Surrogate-model predictions

## bixbyite In2O3, nearest-neighbor pair of a C_i interstitial and Sn replacing an In atom
ML-estimated HSE06 results
remark: shallow levels aren't counted
+5/+3 level relative to the VBM: 1.16 eV